Learned estimates of DFT results for possibly hypothetical materials:

LaBiRuO₅ (space group No. 44)
functional: ML-HSE06
estimated band gap: 1.2 eV

TiFeRhAl (space group No. 216)
functional: ML-DD-RSH-CAM with spin-orbit coupling
estimated band gap: 0.6 eV

Ta₂Se₉ (space group No. 2)
functional: ML-HSEsol
estimated band gap: 1.3 eV

RbKSnSi₃As₆ (space group No. 15)
functional: ML-HSE06
estimated band gap: 1.3 eV

Ni2SnS4 (space group Imma)
functional: ML-HSE06
estimated band gap: 0.9 eV

Ce7Ge8TaTe20 (space group Cm)
functional: ML-HSE06
estimated band gap: 0.8 eV

Bi₂Zr₅O₁₃ (space group No. 12)
functional: ML-HSE06
estimated band gap: 3.8 eV

K2LiMgCl5 (space group Cmc21)
functional: ML-HSE06
estimated band gap: 6.4 eV

TlBrO₄ (space group No. 62)
functional: ML-HSE06
estimated band gap: 4.9 eV

LiGa₅S₈ (space group No. 216)
functional: ML-DD-RSH-CAM with spin-orbit coupling
estimated band gap: 2.0 eV

BaNd2MnO5 (space group I4/mcm)
functional: ML-HSE06
remark: 4f levels left out
estimated band gap: 3.5 eV

ScAl2Rh3O9 (space group Cmcm)
functional: ML-HSE06
estimated band gap: 3.2 eV

Mg₃F₁₄ (space group No. 87)
functional: ML-HSE06
estimated band gap: 3.7 eV

Ba₄Ge₃O₁₀ (space group No. 64)
functional: ML-DD-r2SCANH with spin-orbit coupling
estimated band gap: 6.4 eV

Ga₃TcN₄ (space group No. 31)
functional: ML-HSE06
estimated band gap: 1.0 eV

Li₆MnCo₂Sn₃O₁₂ (space group No. 176)
functional: ML-HSE06
estimated band gap: 2.9 eV

La₃PH₃N₅ (space group No. 155)
functional: ML-HSE06
estimated band gap: 2.8 eV

SrGa₇Ge₄O₁₉ (space group No. 44)
functional: ML-DD-r2SCANH
estimated band gap: 2.6 eV

PuSe₂Br₂ (space group No. 12)
functional: ML-HSE06
estimated band gap: 1.1 eV

Mg(OH)Cl (space group No. 156)
functional: ML-HSE06
estimated band gap: 6.2 eV

CaBi2Ta2S9 (space group I4/mmm)
functional: ML-G0W0 with spin-orbit coupling
estimated band gap: 0.7 eV

Cs₃RbCu₂Ge₂ (space group No. 6)
functional: ML-HSE06
estimated band gap: 0.7 eV

Li2GeSeS2 (space group Cmc21)
functional: ML-HSE06
estimated band gap: 3.2 eV

LiHgPuO₅ (space group No. 15)
functional: ML-HSE06
estimated band gap: 2.6 eV

MgMo₂Te₄O₁₂ (space group No. 5)
functional: ML-HSE06
estimated band gap: 2.3 eV

KFeTe₂ (space group No. 166)
functional: ML-HSE06
estimated band gap: 0.6 eV

Cs₄Hf₆BBr₁₇ (space group No. 113)
functional: ML-HSE06
estimated band gap: 1.5 eV

KRbV₂Ag₄O₈ (space group No. 166)
functional: ML-HSE06
estimated band gap: 3.1 eV

Pd5AlSn (space group P4/mmm)
functional: ML-HSE06
estimated band gap: 0.0 eV

Rb2NdMgAg2Cl9 (space group P21/c)
functional: ML-HSE06
remark: 4f levels left out
estimated band gap: 4.6 eV

Sr4YInPb2O11 (space group P-1)
functional: ML-HSE06
estimated band gap: 3.1 eV

Pb₃AlO₃NHF (space group No. 62)
functional: ML-HSE06
estimated band gap: 2.9 eV